Estimates, from a fitted model

# ML-estimated band gap [eV]; ML-estimated characteristic Debye temperature [K]; ML-estimated compression modulus [GPa]; ML-estimated highest phonon frequency [cm⁻¹]; ML-estimated thermal conductivity k [W m⁻¹ K⁻¹]
Sn2CrO5 (tin chromium oxide) (space group P21/c), 2.29, 450, 138, 783, 4.9
BaCu2SiS4 (space group Pmn21), 3.13, 313, 70, 520, 0.9
Gd2.85Ce0.15Si2BrO8, 5.41, 407, 124, 1006, 2.4
BaTi0.9V0.1S3 (barium titanium vanadium sulfide), 0.35, 279, 55, 409, 0.38
Y6Al10H2O25, 6.53, 703, 179, 1200, 5.6
Zn2AsBr, 2.29, 219, 39.5, 249, 2.6
Ag2Zn0.88Mg0.12SnS4, 1.97, 231, 54, 367, 0.9
Cu0.5GePb1.75S3.8Se0.2, 1.55, 206, 39.3, 423, 0.55
SmH3Br3N, 4.23, 188, 20.6, 2067, 1.0
Ge2KO6Sc, 5.17, 464, 79, 911, 3.8
Mg3PN, 1.61, 652, 93, 541, 6.7
LiAg0.3Cu2.7TiSe4, 1.79, 232, 45.2, 392, 1.5
Te2Os0.7Ru0.3, 0.27, 306, 133, 241, 4.8
AlV(TeS4)2, 1.31, 221, 21.5, 544, 1.2
Li2GeIn1.9Bi0.1Se6, 2.23, 208, 29.9, 358, 1.5
Sm2MnNi0.31Sr0.69O6, 1.74, 424, 158, 668, 1.9
CoN12 (cobalt nitride), 4.25, 231, 12.5, 2469, 3.1
Sr2FeSb3O9, 1.89, 376, 93, 746, 1.8
Rb2MoH4O6, 4.36, 221, 20.2, 2427, 1.1
K3Sb0.9Sn0.1S4, 2.74, 186, 17.3, 387, 0.9
Tl2Sn(YSe3)2, 1.43, 179, 33.4, 224, 0.64
Cu1.6Ni0.4O, 2.32, 220, 116, 591, 4.0
Ba2CuS3 (barium copper sulfide), 1.68, 250, 50, 327, 1.0
CsPb2Cl0.8Br4.2, 3.78, 114, 14.0, 177, 0.29
CaTa1.92Nb2.08O11 (space group P6322), 3.86, 405, 156, 919, 2.4
Sc1.1Sb0.9Te1.7Se1.3, 0.52, 196, 37.7, 251, 1.1
Nb3Ga3W2O18 (niobium gallium tungsten oxide), 3.46, 457, 141, 975, 2.2
SrZnGeS4, 3.44, 287, 41.8, 438, 1.5
Na2Cd3Te4 (space group C2/c), 1.96, 147, 25.4, 181, 0.70
BiH2Br5, 2.72, 126, 12.4, 1286, 0.54
GaSi0.8Ge0.2AgSe4, 2.45, 217, 40.6, 416, 0.67
Ba3V0.05Ta1.95Se9 (barium vanadium tantalum selenide), 1.48, 163, 34.4, 274, 0.50